| crystal | symmetry | system | functional | remark | result |
|---|---|---|---|---|---|
| a-SiO2/(Dy,Zr)Ox/a-HfO2 (Dy:Zr = 75:25 in the interlayer) | - | - | ML-r2SCAN | a learned potential made the glass; this method failed a lab check; the HfO2 is largely crystalline | Vt shift -0.311 V |
| LaRh2 on GaP(001) | - | - | ML-r2SCAN with HSE06 band edges | this method failed a lab check | Schottky barrier to the conduction band 1.06 eV |
| olivine-type Mg2SiSe4 | - | Li atom occupying a Mg lattice site (Li_{Mg}) | ML-r2SCAN with HSE06 band edges | further charges may be stable | acceptor ionization energy (0/-1) 0.49 eV |
| a-Sr0.13As0.05Te0.37Se0.45 | - | - | ML-r2SCAN+rVV10 | a learned potential made the glass | density (d) 5.08 g/cm³ |
| P2Se9 | P-1, No. 2 | - | ML-r2SCAN and r2SCAN+rVV10 | - | static k value 8.5 |
| Ce3HfO8 | C2/c | - | ML-r2SCAN | - | G-modulus 73 GPa |
| Si in Co at 400 K | - | - | ML-r2SCAN | - | intergranular segregation free energy -0.31 eV |
| ordered Ba0.5Ca0.5S | P-3m1, No. 164 | carriers: both | ML-HSE06 with spin-orbit coupling where it matters, averaged at 300 K, over all directions | - | average hole effective mass (HSE06) 0.83 m_0 |
| Y3Sn13B2 | P6/mmm, No. 191 | neutral Sn monovacancy (V_{Sn}), Sn-rich chemical potentials | ML-r2SCAN | - | E_form 0.10 eV |
| Ba6Ac2La3Sn3Te8 | P21, No. 4 | - | ML-r2SCAN+rVV10 | - | predicted bandgap 0.00 eV |
| KCu2VS4 (0 1 0) | Ama2, No. 40 | from the bulk band edges | ML-HSE06 | - | E_vac − E_VBM 5.12 eV |
| tin selenohypodiphosphate | Pc, No. 7 | - | ML-r2SCAN+rVV10 | - | me* 0.67 m_0 |
| Sc2Ti5Nb8C4 (2 0 -1) | C2, No. 5 | - | ML-r2SCAN | - | surface energy σ 2.12 J/m2 |
| Al4GeSb2Se (1 0 2) | I-42m, No. 121 | - | ML-r2SCAN+rVV10 | - | E_vac − E_VBM 5.12 eV |
| Al3SbTe3S3 | P21/c | - | ML-r2SCAN+rVV10 | without LO-TO splitting | highest optical phonon frequency at Γ 512 cm-1 |
| interface of gallium arsenide with InAlSb (In content 6.25%), pseudomorphic on InP0.5625Sb0.4375(110) | - | - | ML-HSE06 + SOC | this method failed a lab check | valence band offset Ev(GaAs) − Ev(In0.0625Al0.9375Sb) 0.12 eV |
| manganese metal | I-43m, No. 217 | phosphorus dissolved at low concentration | ML-r2SCAN | - | E_sol relative to the pure solute element -1.06 eV |
| EuCoO3 | Pnma | (001) surface, from the bulk band edges | ML-HSE06 | - | E_vac − E_VBM 6.83 eV |
| SrCd3Br8 | R-3m, No. 166 | - | ML-r2SCAN+rVV10 | - | me* 0.33 m_0 |
| antiperovskite Ti3InN | - | - | ML-r2SCAN, quasi-harmonic to first order | - | mean linear thermal expansion coefficient at 300 K from r2SCAN 6.6 ×10⁻⁶ K⁻¹ |
| CaZnCo(AsS4)2(S2) | P2, No. 3 | - | ML-r2SCAN+U | without LO-TO splitting | highest optical phonon frequency at Γ 448 cm-1 |
| C6H5N2NaO6 | C2, No. 5 | - | ML-r2SCAN and r2SCAN+rVV10 | - | electronic dielectric constant 2.90 |
| LiNbSeS | Cmcm, No. 63 | - | ML-r2SCAN+rVV10 | - | me* 0.62 m_0 |
| Na6CoBr8 | R-3m, No. 166 | - | ML-r2SCAN+U | - | mh* 3.18 m_0 |
| a-Ti0.4Ta0.3Bi0.17Te0.13O2.06 | - | - | ML-r2SCAN with HSE06's shift | a learned potential made the glass; this method failed a lab check | predicted optical band gap (Tauc) 3.94 eV |
| a-Nb0.7Ca0.3O2.05 | - | - | ML-r2SCAN+rVV10 | a learned potential made the glass | E-modulus 70 GPa |
| Sr5Ca4Mg | P4/mmm | - | ML-r2SCAN | - | plasma frequency 3.07 eV |
| YCoAl11 (1 0 0) | C2/m, No. 12 | - | ML-r2SCAN | - | WF 4.15 eV |
| Pd2B (1 0 1) | I4/mcm, No. 140 | - | ML-PBEsol | - | surface energy σ 1.70 J/m2 |
| SrSiHI3O11 | P21, No. 4 | H monovacancy (V_{H}) | ML-HSE06 | further charges may be stable | (+1/0) charge transition level above the VBM 0.83 eV |
| Sr2AlSbSe5 | Cmc21, No. 36 | - | ML-r2SCAN+rVV10 | - | G-modulus 22.0 GPa |
| amorphous silicon titanium yttrium oxynitride (Ti/(Si+Ti+Y) = 0.32, Y/(Si+Ti+Y) = 0.13, N/(N+O) = 0.3) | - | - | ML-r2SCAN | a learned potential made the glass | predicted band gap including tail states 2.18 eV |